# Learned estimates of DFT results for real and hypothetical materials (not calculations)

| Crystal | Case | Functional | Estimated energy gap at the surface [eV] |
|---|---|---|---|
| elpasolite Rb2KBiF6 | (110) face | ML-r²SCAN | 4.66 |